Estimates, from a fitted model

# ML-estimated melting point [kelvins]; ML-estimated bulk modulus B [gigapascals]; ML-estimated thermal conductivity κ [W/(m K)]
Ce2Zn = 849, 30.9, 7.9
RbIr2 = 1330, 105, 13
Co5Ru3 = 1701, 233, 44
Y3CuSnSe7 = 1413, 56, 0.9
CdHg2Bi6S12 = 988, 39.9, 0.64
Co0.15Ni0.87S2 = 1198, 87, 4.4
Ca0.4Mg0.6Se = 1716, 55, 3.4
Cr2Ir2O7 = 1810, 242, 10
In3Fe5 = 1283, 87, 9
Li1.9Er0.1Ca = 559, 15.6, 40
Mn3P5 = 1340, 123, 6.7
Ag2CdSnS4 = 1163, 51, 1.0
PdIn2 = 1073, 92, 90
Y2Ge (Pnma, No. 62) = 2125, 69, 3.1
Ag3OI = 925, 51, 0.44
Cs9InBi6Cl30 = 880, 13.9, 0.29
Zr2P2O = 2072, 130, 5.1
ScGaO3 (Pnma) = 2025, 204, 6.4
Rb4Si23 = 1221, 81, 12
ordered In0.75Ga1.25O3 = 2018, 189, 11
RbDy2Br7 = 937, 15.0, 0.59
ErYO3 = 2517, 154, 4.2
CuI2 = 649, 17.6, 1.5
Ba3Sr2MgAs2Sb2 = 1426, 33.4, 0.78